{"compound": "tetragonal BaCuSeF", "space_group": "P4/nmm, No. 129", "system": "Ni_Cu", "method": "ML-r²SCAN with HSE06 band edges", "remark": "further charges may be stable", "(−/0) thermodynamic transition level above the valence band edge [eV]": 1.73}
{"compound": "Gd2Ge3Ru2O13", "space_group": "P21", "method": "ML-r²SCAN", "bulk modulus B [GPa]": 141}
{"compound": "monolayer InSe on Zn(0001)", "method": "ML-r²SCAN+rVV10", "unrelaxed work of separation W_sep [J/m2]": 0.35}
{"compound": "orthorhombic Ba4Ti5Ag10Rh5", "space_group": "Cmmm, No. 65", "method": "ML-r²SCAN", "shear elastic modulus [GPa]": 25.6}